Machine-learning estimates for possibly hypothetical materials:

We ran ML-r2SCAN on Ca15La3Y2Co5 [P4/mmm] and found that its formation energy per atom including spin-orbit coupling is 0.05 eV per atom.
When Fr3RbHg3Rh3AuCl20 [P312] is calculated with ML-r²SCAN+rVV10 shifted to the HSE06 gap, the ideal solar conversion efficiency of a 0.5 micron thick PV cell without phonon-assisted absorption is 4.6 %.
We ran ML-r2SCAN on SrAgGe3 [I4mm] and found that its spectral reflectance R(λ) at 650 nm is 55.8 %.
We ran ML-r2SCAN on Y6PSe2S3 [C2/m] and found that its ε_2^inter(1 eV) is 18.0.
We ran ML-r²SCAN with HSE06's shift on amorphous yttrium lanthanum oxide (La/(Y+La) = 0.36) (remark: a learned potential made the glass; this method failed a lab check) and found that its refractive index at 633 nm is 2.018.
We ran ML-r²SCAN+rVV10 with HSE06 band edges on Mg on Sc's site in ScSbSe3 [P21/m] (in the growth that favours it most) (remark: further charges may be stable) and found that its formation energy E_f of the defect with charge -1 for a Fermi level at the top of the valence band is 0.18 eV.
We ran ML-r2SCAN on Li8ErNi8Sb2As4 [Pm] and found that its formation energy per atom including spin-orbit coupling is -0.55 eV per atom.
When Ti3O3N2 [Cmc21] is calculated with ML-HSE06, the predicted minimum vertical gap between the valence and conduction bands is 3.06 eV.